# ML estimates for known or invented materials (not simulated directly)

crystal & space group & system & functional & remark & result \\
\hline
MnCoNi6 & I4/mmm, tetragonal & - & ML-r²SCAN & - & estimated band-gap energy 0.0 eV \\
amorphous Si64La36 oxide & - & - & ML-r²SCAN+rVV10 & a learned potential made the glass & mass per unit volume 4.0 g cm⁻³ \\
Ca2MgO3 & P-3m1 & Li on Mg's site & ML-DD-RSH-CAM & further charges may be stable & charge-state transition level (0/-) referenced to the VBM 1.8 eV \\
cubic ScSb(100) on a rhombohedral Ga2O3(10-11) substrate & - & - & ML-r²SCAN+rVV10 & this method failed a lab check & interface separation energy 1.5 J m⁻² \\
AuGa on CdS(000-1) & - & - & ML-r²SCAN & - & interfacial energy 0.4 J m⁻² \\
SrMnPoO6 & P312 & (2-1-12) surface, from the bulk band edges & ML-r²SCAN & - & VBM depth below vacuum 6.9 eV \\
Ba49Sr7Mg13Ir3 & P3m1, trigonal & - & ML-r²SCAN & - & rigidity modulus 6 GPa \\
Al0.9Ta0.1O1.16N0.29/4H-SiC interface & - & - & ML-r²SCAN with hybrid band edges & a learned potential made the glass; this method failed a lab check & conduction band offset of the insulator with respect to the semiconductor 0.8 eV \\
AsF5 & I4/m, tetragonal & As_F & ML-DD-RSH-CAM & further charges may be stable & charge-state transition level (+/0) referenced to the VBM 6.1 eV \\
MnCo3(11-26) slab & R-3m, rhombohedral & - & ML-r²SCAN & - & surface energy 2.4 J m⁻² \\
BaSrLa4Mn2O12 & Immm, orthorhombic & - & ML-r²SCAN+U & - & conduction-band effective mass 1.1 m₀ \\
La(111) deposited on Nb-terminated NbB2(0001) & - & - & ML-r²SCAN+rVV10 & this method failed a lab check & work of interfacial separation per unit area 3.1 J m⁻² \\